ML-r²SCAN+rVV10 gives Cmcm NiB(010) on an I-42d AgAlTe2(103) substrate (remark: this method failed a lab check) a work of separation of 1.2 J/m². ML-r²SCAN+rVV10 predicts that the (001) surface of Lu18W4N2O43 (P-1) has a surface energy of 1.3 J/m². ML-r²SCAN+rVV10 with HSE06 band edges predicts that a Pm-3m CoGa(110) contact on I4mm Pb2ZrTiO6(110) [perovskite (100)] (remark: this method failed a lab check) has an electron barrier of 1.3 eV. ML-HSE06 predicts that Na2UBr4Cl2 (C2/m) has a predicted band gap of 3.2 eV.